Surrogate-model predictions

At the ML-r²SCAN+rVV10 level, TmTl(111) on a SnSb<sub>2</sub>Te<sub>4</sub>(0001) substrate (remark: this method failed a lab check: work of separation) shows an interface separation energy of 1.92 J m⁻².
According to ML-r²SCAN+rVV10, Cmcm ScSi(111) on Pnma CaTiO3(001) (remark: this method failed a lab check: work of separation) has an interface separation energy of 1.55 J m⁻².
According to ML-r²SCAN+rVV10, P6/mmm HfB2(0001) on P-3m1 SiTe2(0001) has an interface separation energy of 2.97 J m⁻².
According to ML-r²SCAN+rVV10, CaCl<sub>2</sub>(110) on a BaZrO<sub>3</sub>(110) substrate has an interface separation energy of 1.1 J m⁻².
At the ML-r²SCAN+rVV10 level, CuAu<sub>3</sub>(100) on an InSb(100) substrate (remark: this method failed a lab check: work of separation) shows an interface separation energy of 2.03 J m⁻².
At the ML-r²SCAN+rVV10 level, NbAs(001) on a ScTaO<sub>4</sub>(110) substrate (remark: this method failed a lab check: work of separation) shows an interface separation energy of 1.52 J m⁻².
According to ML-r²SCAN+rVV10, Be(10-11) on a B<sub>6</sub>As(10-11) substrate (remark: this method failed a lab check: work of separation) has an interface separation energy of 2.63 J m⁻².
At the ML-r²SCAN+rVV10 level, a Mg(0001)/scheelite-structured PbWO<sub>4</sub>(001) stack (remark: this method failed a lab check: a work of adhesion's change between two substrates) shows a work of interfacial separation per unit area of 0.77 J m⁻².
At the ML-r²SCAN+rVV10 level, ZnSnO<sub>3</sub>(11-20) on a LiBr(110) substrate shows an interface separation energy of 0.92 J m⁻².
At the ML-r²SCAN+rVV10 level, Fd-3m Ge(110) on Pm-3m Rb3AuO(110) shows an interface separation energy of 0.66 J m⁻².
According to ML-r²SCAN+rVV10, LaZn<sub>5</sub>(10-10) on a DyH<sub>2</sub>(111) substrate has an interface separation energy of 1.62 J m⁻².
According to ML-r²SCAN+rVV10, Pd<sub>4</sub>S(110) on a tetragonal YSi<sub>2</sub>(001) substrate has an interface separation energy of 4.18 J m⁻².